Estimates, from a fitted model

Columns: ML-estimated formation enthalpy [eV atom⁻¹]; ML-estimated melting point [kelvins]; ML-estimated bulk modulus [GPa]; ML-estimated mean atomic volume [Å³]
Zn7Pd12 -0.50, 1430, 160, 14.2
Ni15Si4 -0.39, 1499, 207, 10.8
Co2PdSi -0.39, 1447, 214, 11.9
Na2H2SeO5 (P21) -1.4, 657, 28.0, 12.4
CaSb2Se6 -0.59, 930, 36.7, 27
Ge3Cu4Sn -0.02, 782, 94, 16.0
HfAl0.88Zn2.12 -0.40, 1482, 109, 16.4
BiS0.93Se0.07I (Pnma) -0.40, 807, 23.5, 30